A fitted model's guesses for real and hypothetical materials

With ML-r²SCAN, we obtain for Bi2GeZrO6 [R3] an electron effective mass m* of 0.79 m_e.
Calculations on orthorhombic Cd$_{2}$ZnSe$_{3}$ [#36] with ML-r²SCAN yield an electron effective mass m* of 0.112 m_e.
Calculations on phase Pi Al$_{3}$Si$_{2}$O$_{7}$(OH)$_{3}$ with ML-r²SCAN yield an electron effective mass m* of 0.46 m_e.
With ML-r2SCAN+rVV10, we obtain for trigonal Cs$_{3}$BaCd$_{2}$Cl$_{9}$ [#164] an electron effective mass m* of 0.41 m_e.
With ML-r²SCAN, we obtain for monoclinic In$_{2}$TeS$_{4}$ [#12] an electron effective mass m* of 0.30 m_e.
With ML-r2SCAN+rVV10, we obtain for CsYCdS3 [Cmcm] an electron effective mass m* of 0.64 m_e.
Calculations on LiScPtSi [F-43m] with ML-r²SCAN yield an electron effective mass m* of 1.32 m_e.
With ML-r2SCAN+rVV10, we obtain for monoclinic Ba$_{6}$TeS$_{5}$ [#12] an electron effective mass m* of 0.44 m_e.
With ML-r2SCAN+rVV10, we obtain for rhombohedral Nb$_{6}$CI$_{12}$ [#148] an electron effective mass m* of 3.9 m_e.
Calculations on tetragonal Cu$_{2}$Zn$_{3}$O$_{4}$ [#121] with ML-r²SCAN yield an electron effective mass m* of 0.36 m_e.
Calculations on BaSb2Te4 [Cm] with ML-r2SCAN+rVV10 yield an electron effective mass m* of 0.233 m_e.
With ML-r2SCAN+rVV10, we obtain for Cs3RbAg2P2 [Pm] an electron effective mass m* of 0.42 m_e.